Task: estimate the ML-r2SCAN result for tetragonal B4Ba5O14Te [P4/mnc].
Answer: zero point energy 82 meV/atom